Machine-learning estimates, not calculations

rutile GeO2, Cr_i interstitial beside Be in place of one Ge atom by estimated HSE06 (remark: shallow levels aren't counted) -> energy of the +2/+1 transition above the valence band top 0.46 eV
monoclinic HfO2 (P21/c), complex of Nb substituting for Hf and substitutional Zr on the Hf sublattice by ML-predicted HSE06 (remark: shallow levels aren't counted) -> E(+1/0) − E_VBM 3.75 eV
A-type La2O3, complex of substitutional Sn on the La site and substitutional C on the La site at nearest-neighbour separation by ML-HSE06 (remark: shallow levels aren't counted) -> ε(+5/+4) above the valence band maximum 0.19 eV
hafnon (HfSiO4), Nb on Si's site next to interstitial Fe by ML-estimated HSE06 (remark: shallow levels aren't counted) -> transition level for 0/-1 relative to the VBM 5.46 eV
α-Ge, single C atom replacing Ge with a single Au atom replacing Ge as its nearest neighbour by surrogate HSE06 (remark: shallow levels aren't counted) -> 0/-1 level relative to the VBM 0.19 eV
Hf0.5Zr0.5O2 in hafnia's polar orthorhombic form, with Hf and Zr in alternate (001) planes, Ga at a site normally held by Hf and substitutional Zn on the Hf site on neighbouring sites by ML-estimated HSE06 (remark: shallow levels aren't counted) -> thermodynamic charge transition level (+1/0) from the valence band 0.62 eV
tetragonal SrTiO3, single Ti vacancy next to the Sn-on-Sr substitution by surrogate HSE06 (remark: shallow levels aren't counted) -> transition level above valence band (+2/-2) 1.14 eV
cubic BN, Ga_N-K_i pair by ML-HSE06 (remark: shallow levels aren't counted) -> ε(0/-1) referenced to the valence band edge 3.52 eV
α-Al2O3, Sc_Al-Sc_Al complex by ML-HSE06 (remark: shallow levels aren't counted) -> ε(-1/-2) − E_V 7.53 eV
zinc-blende BAs, W substituting for B beside As in place of one B atom by ML-HSE06 (remark: shallow levels aren't counted) -> ε(+2/+1) − E_V 0.79 eV
bulk 2H-WS2, Ti substituting for W and Mo on the W sublattice on neighbouring sites by ML-estimated HSE06 (remark: shallow levels aren't counted) -> (0/-1) level measured from the valence band maximum 0.15 eV
monoclinic ZrO2, In_Zr-Mg_Zr pair by ML-HSE06 (remark: shallow levels aren't counted) -> transition level above valence band (+1/0) 0.57 eV
wurtzite AlN, 1NN complex of Te substituting for N with Be occupying one Al site by estimated HSE06 (remark: shallow levels aren't counted) -> thermodynamic charge transition level (+1/0) from the valence band 1.41 eV
4H-SiC, Cl on C's site next to Se on Si's site by surrogate HSE06 (remark: shallow levels aren't counted) -> transition level above valence band (0/-1) 2.97 eV
rutile TiO2 (P42/mnm), Na on the Ti site paired with a Ti_i interstitial by estimated HSE06 (remark: shallow levels aren't counted) -> (-1/-2) level measured from the valence band maximum 3.34 eV
low quartz (SiO2), Nb_Si-V_Si complex by ML-estimated HSE06 (remark: shallow levels aren't counted) -> location of ε(0/-1) above the valence band edge 3.97 eV
hexagonal GaN, complex of a Se_N substitution and the Ga vacancy by ML-estimated HSE06 (remark: shallow levels aren't counted) -> 0/-1 thermodynamic level (from VBM) 1.65 eV
2H-MoS2 (P63/mmc), nearest-neighbor pair of a nickel atom occupying a molybdenum site and chlorine substituting for sulfur by ML-predicted HSE06 (remark: shallow levels aren't counted) -> ε(0/-1) referenced to the valence band edge 0.6 eV